Properties predicted by machine learning for materials that may not exist

## Hf₃S₆Tl(101̄0) slab in P3̄m1, no. 164
ML-r2SCAN results
surface energy: 0.6 J/m2

## MoN₅Sn₂Ta(112̄1) slab in P6̄m2, no. 187
ML-r2SCAN results
surface energy: 1.0 J/m2

## BLiMg₂Se₄(001) slab in I4̄2m, no. 121
ML-r2SCAN results
surface energy: 0.6 J/m2

## AgPd₂Zn₂(101) slab in I4/mmm, no. 139
ML-r2SCAN results
surface energy: 1.4 J/m2

## C₃Se₂Y₆(101̄) slab in C2/m, no. 12
ML-r2SCAN results
surface energy: 0.8 J/m2

## LaGe2Zn3 in P6/mmm, (11-21) surface
ML-r2SCAN results
surface energy: 0.7 J/m2

## Cl₂GeS(100) slab in Pnna, no. 52
ML-r²SCAN+rVV10 results
surface energy: 0.1 J/m2

## PPtTa₆(211) slab in Pm3̄, no. 200
ML-r2SCAN results
surface energy: 2.5 J/m2

## Ta6Ti2Nb3ReRh9 in Pmma, (101) surface
ML-r2SCAN results
surface energy: 2.5 J/m2

## GaSnBi in P63/mmc, (10-13) surface
ML-r²SCAN+rVV10 results
surface energy: 0.5 J/m2

## FeMo₂O₄(010) slab in Ima2, no. 46
ML-r2SCAN results
surface energy: 1.3 J/m2

## BiGaSb₂SnTl(112̄0) slab in P3m1, no. 156
ML-r2SCAN results
surface energy: 0.4 J/m2